Estimates for ideal, clean interfaces

ML-estimated r2SCAN+rVV10 predicts that P63/mmc Co(0001) on Fd-3m NdMg2(110) has an ideal work of separation (W_sep) of 2.96 J m⁻².